Estimated by a model fitted to DFT

estimated HSE06 gives N incorporated on the O sublattice complexed with interstitial Ni in monoclinic hafnium dioxide (space group No. 14) a binding energy (neutral defects, positive means attraction) of 2.44 eV.